Task: estimate the ML-DFT (r2SCAN) result for Ta2Zn10Ni3Rh9 (Cmmm, no. 65) (remark: probably metallic, and in good metals electrons carry most of the heat).
Answer: κ_L,min 1.02 W m-1 K-1

Task: estimate the ML-DFT (r2SCAN) result for Co6RhRu (P-6m2, no. 187) (remark: probably metallic, and in good metals electrons carry most of the heat).
Answer: κ_L,min 1.28 W m-1 K-1

Task: estimate the ML-DFT (r2SCAN) result for Sc4Al3BiRu8 (Fm-3m, no. 225) (remark: probably metallic, and in good metals electrons carry most of the heat).
Answer: κ_L,min 1.05 W m-1 K-1

Q: What does ML-DFT (r2SCAN) give for CaPtZn2 (Cmcm, no. 63) (remark: probably metallic, and in good metals electrons carry most of the heat)?
A: The κ_L,min is 0.533 W m-1 K-1.

Q: What does ML-DFT (r2SCAN) give for Sc2BiCoC (P4/mmm, no. 123) (remark: probably metallic, and in good metals electrons carry most of the heat)?
A: The κ_L,min is 0.94 W m-1 K-1.

Q: What does ML-DFT (r2SCAN) give for MgCu4Pd (F-43m, no. 216) (remark: probably metallic, and in good metals electrons carry most of the heat)?
A: The κ_L,min is 1.03 W m-1 K-1.

Q: What does ML-DFT (r2SCAN) give for Y2MgPtO6 (P21/c, no. 14)?
A: The κ_L,min is 1.41 W m-1 K-1.

Q: What does ML-DFT (r2SCAN) give for YPd4Sn12 (Im-3, no. 204) (remark: probably metallic, and in good metals electrons carry most of the heat)?
A: The κ_L,min is 0.425 W m-1 K-1.

Q: What does ML-DFT (r2SCAN) give for Ba2Ni2Au (Immm) (remark: probably metallic, and in good metals electrons carry most of the heat)?
A: The κ_L,min is 0.367 W m-1 K-1.

Q: What does ML-DFT (r2SCAN) give for BaMg5In6 (Cmmm) (remark: probably metallic, and in good metals electrons carry most of the heat)?
A: The κ_L,min is 0.466 W m-1 K-1.

Q: What does ML-DFT (r2SCAN) give for Y2Zr3IrAu9 (Cmm2, no. 35) (remark: probably metallic, and in good metals electrons carry most of the heat)?
A: The κ_L,min is 0.580 W m-1 K-1.

Q: What does ML-r2SCAN+rVV10 give for BiCu2SbS4 (P21/m, no. 11)?
A: The κ_L,min is 0.564 W m-1 K-1.

Q: What does ML-DFT (r2SCAN) give for Ca2NiUO6 (R3, no. 146)?
A: The κ_L,min is 1.14 W m-1 K-1.

Q: What does ML-DFT (r2SCAN) give for Be4In5CoIr3 (C2/m) (remark: probably metallic, and in good metals electrons carry most of the heat)?
A: The κ_L,min is 0.811 W m-1 K-1.

Task: estimate the ML-r2SCAN+U result for ZrPdPt2O6 (Cmmm, no. 65).
Answer: κ_L,min 1.16 W m-1 K-1

Q: What does ML-r2SCAN+U give for FeGaO(PO4) (P21/c, no. 14)?
A: The κ_L,min is 1.29 W m-1 K-1.